Surrogate-model predictions

ML-predicted r2SCAN+rVV10 gives Zr3Al3C5(0001) (P6_3/mmc) deposited on PdCoO2(0001) (R-3m) a W_sep of 5.5 J m-2.
ML-predicted r2SCAN+rVV10 predicts that I4/m Zr5Te4(110) on I41/amd ZrSiO4(110) (remark: this method failed a lab check: work of separation) has a W_sep of 0.7 J m-2.